Machine-learning estimates, not calculations

{"compound": "HfO2", "space_group": "Pca21", "system": "Mg on Hf's site next to interstitial Ni", "method": "surrogate hybrid DFT (HSE06)", "binding energy (positive if they attract) (between neutral defects) [eV]": 5.01}
{"compound": "α-quartz SiO2", "space_group": "P3221", "system": "Te on O's site next to Y on Si's site", "method": "estimated hybrid DFT (HSE06)", "binding energy (positive if they attract) (Fermi level at mid-gap) [eV]": 0.97}
{"compound": "4H-SiC", "system": "(As_{Si} + S_{C}) complex", "method": "estimated hybrid DFT (HSE06)", "binding energy (positive if they attract) (Fermi level at the valence band's top) [eV]": -1.49}
{"compound": "monoclinic InGaZnO4", "space_group": "P2/m", "system": "(Na_{Zn} + Sn_{Ga}) complex, an ordered alloy", "method": "ML-hybrid DFT (HSE06)", "binding energy (positive if they attract) (between neutral defects) [eV]": 2.99}
{"compound": "cubic GaAs", "system": "(Cl_{As} + V_{As}) complex", "method": "surrogate hybrid DFT (HSE06)", "binding energy (positive if they attract) (Cl_As(+2) + v_As(-1) → Cl_As–v_As(+1)) [eV]": 1.13}
{"compound": "diamond cubic Si", "space_group": "Fd-3m", "system": "(Ge_{Si} + Ni_{i}) complex", "method": "estimated hybrid DFT (HSE06)", "binding energy (positive if they attract) (Fermi level at mid-gap) [eV]": -0.07}
{"compound": "β-Ga2O3", "system": "(Zr_{Ga} + Zr_{Ga}) complex", "method": "ML-hybrid DFT (HSE06)", "binding energy (positive if they attract) (between neutral defects) [eV]": -0.31}
{"compound": "alpha-Al2O3", "space_group": "R-3c", "system": "(Li_{Al} + Mn_{Al}) complex", "method": "ML-hybrid DFT (HSE06)", "binding energy (positive if they attract) (between neutral defects) [eV]": 2.55}